These calculated values have been blurred a little, so none is exact

* monoclinic HfO2 (P21/c), N replacing an O atom: approximate HSE06 transition level above valence band (+2/-1) 2.49 eV
* monoclinic ZrO2 (P21/c), C_O-Ta_Zr pair: approximate HSE06 (remark: at or just beyond a band edge in HSE06) transition level above valence band (-1/-2) 5 eV
* α-Al2O3 (R-3c), nearest-neighbour configuration of the C-on-O substitution and the C_O substitutional defect: approximate HSE06 (remark: C_O–C_O(+6) may not be converged; C_O–C_O(+4) may not be converged; the host may rearrange around C_O–C_O(+4); a level of C_O–C_O may be missing) +6/+4 thermodynamic level (from VBM) 0.43 eV
* low quartz (SiO2), 1NN complex of substitutional C on the Si site with one O atom in an interstitial position: approximate HSE06 (remark: the host may rearrange around C_Si–O_i(+2)) ε(+2/+1) referenced to the valence band edge 0.38 eV